Surrogate-model predictions for materials that may not exist (not first-principles results).

Re(0001) on rock salt-type NbC(001) was studied in ML-r²SCAN+rVV10 (remark: this method failed a lab check), where its work of separation (WoS) equals 3.7 J/m^2.
NiAl(110) on zinc blende-type BP(110) was studied in ML-r²SCAN+rVV10 (remark: this method failed a lab check), where its work of separation (WoS) equals 2.2 J/m^2.
Cr(110) on Mo-terminated A15-type Mo₃Si(110) was studied in ML-r²SCAN+rVV10 (remark: this method failed a lab check), where its work of separation (WoS) equals 4.3 J/m^2.
Ca(001) on BaO-terminated cubic perovskite-type BaSnO₃(001) was studied in ML-r²SCAN+rVV10 (remark: this method failed a lab check), where its work of separation (WoS) equals 1.1 J/m^2.
Pt(001) on Al-terminated 211 MAX-type Ti₂AlC(0001) was studied in ML-r²SCAN+rVV10 (remark: this method failed a lab check), where its work of separation (WoS) equals 5.2 J/m^2.
Within ML-r²SCAN+rVV10, Au(111) on Hf-terminated orthorhombic perovskite-type SrHfO₃(101) (remark: this method failed a lab check) is found to have a work of separation (WoS) of 1.0 J/m^2.
RuAl(110) on Ga₂O₃(100) (β-gallia type) was studied in ML-r²SCAN+rVV10 (remark: this method failed a lab check), where its work of separation (WoS) equals 1.0 J/m^2.
Re(0001) on matlockite-type BiOCl(001) was studied in ML-r²SCAN+rVV10 (remark: this method failed a lab check), where its work of separation (WoS) equals 0.6 J/m^2.
CuPd(110) on Al₂O₃(112̄0) (corundum type) was studied in ML-r²SCAN+rVV10 (remark: this method failed a lab check), where its work of separation (WoS) equals 1.3 J/m^2.
Within ML-r²SCAN+rVV10, Mg(0001) on B-type pentoxide-type Nb₂O₅(110) (remark: this method failed a lab check) is found to have a work of separation (WoS) of 1.4 J/m^2.
Within ML-r²SCAN+rVV10, Sb(0001) on rock salt-type KBr(001) (remark: this method failed a lab check) is found to have a work of separation (WoS) of 0.2 J/m^2.
Within ML-r²SCAN+rVV10, Ir(111) on Ti-terminated 211 MAX-type Ti₂AlN(0001) (remark: this method failed a lab check) is found to have a work of separation (WoS) of 6.6 J/m^2.
Within ML-r²SCAN+rVV10, NiAl(110) on B-terminated aluminium diboride-type HfB₂(0001) (remark: this method failed a lab check) is found to have a work of separation (WoS) of 4.1 J/m^2.
Within ML-r²SCAN+rVV10, Os(0001) on Ga-ended Ti2GaC(0001) (211 MAX structure) (remark: this method failed a lab check) is found to have a work of separation (WoS) of 4.3 J/m^2.
Mo(110) on orthorhombic perovskite-type LaInO₃(001) was studied in ML-r²SCAN+rVV10 (remark: this method failed a lab check), where its work of separation (WoS) equals 2.8 J/m^2.
Ag(001) on fluorite-type CeO₂(110) was studied in ML-r²SCAN+rVV10 (remark: this method failed a lab check), where its work of separation (WoS) equals 0.9 J/m^2.